Machine-learning estimates, not calculations

Compound	Symmetry	Case	Theory	Result
cubic boron monoarsenide	#216	Ge–Ca defect pair (GeB–CaB)	estimated HSE06 hybrid DFT	binding energy (> 0 is attractive) for (Ca_B-Ge_B)²⁺ formed from Ca_B¹⁺ + Ge_B¹⁺ -0.09 eV
hafnium(IV) oxide	#29	Ta–S defect pair (TaHf–SO)	surrogate HSE06 hybrid DFT	binding energy (> 0 is attractive) for (S_O-Ta_Hf)⁷⁺ formed from S_O⁶⁺ + Ta_Hf¹⁺ -0.74 eV
ordered Hf0.5Zr0.5O2	#7	O–Fe defect pair (O_i–Fe_Hf), ordered mixed crystal	surrogate HSE06 hybrid DFT	binding energy (> 0 is attractive) for (Fe_Hf-O_i)⁶⁻ formed from Fe_Hf⁴⁻ + O_i²⁻ -0.12 eV
C-type yttrium sesquioxide	-	vacancy–As defect pair (VO–AsO)	ML-estimated HSE06 hybrid DFT	binding energy (> 0 is attractive) for neutral pair from neutral constituents 2.39 eV
zinc-blende GaAs	F-43m	W on Ga's site next to a vacancy of As	ML-estimated HSE06 hybrid DFT	binding energy (> 0 is attractive) for neutral pair from neutral constituents 1.86 eV
CuAu-I ordered In0.5Ga0.5As	#115	Zr–C defect pair (ZrGa–CGa), ordered mixed crystal	ML-HSE06 hybrid DFT	binding energy (> 0 is attractive) for (C_Ga-Zr_Ga)¹⁺ formed from C_Ga¹⁺ + Zr_Ga¹⁺ + e⁻ -0.07 eV
aluminium nitride	-	N–In defect pair (N_i–In_Al)	ML-estimated HSE06 hybrid DFT	binding energy (> 0 is attractive) for (In_Al-N_i)¹⁻ formed from In_Al⁰ + N_i¹⁻ -0.08 eV
monoclinic zirconium(IV) oxide	#14	Y–Se defect pair (YZr–SeO)	ML-estimated HSE06 hybrid DFT	binding energy (> 0 is attractive) for E_F at the CBM 0.12 eV